Properties predicted by machine learning for materials that may not exist.

With ML-r2SCAN+rVV10 with HSE06 band edges, we obtain for P21/m Ta2Se3(10-1) on P-4m2 Si3Ge(210) [diamond structure (310)] (remark: this method failed a lab check) an n-SBH of 0.6 eV.
With ML-r2SCAN+rVV10 with HSE06 band edges, we obtain for a β-Ta₂N(112̄1̄) contact to cubic Cs₂PbCl₆(100) (remark: this method failed a lab check) an n-SBH of 0.5 eV.